At the ML-r2SCAN+rVV10 level, La(111) on Ti2N(101) (anti-rutile structure) (remark: this method failed a lab check) shows an interfacial work of separation of 2.56 J/m2.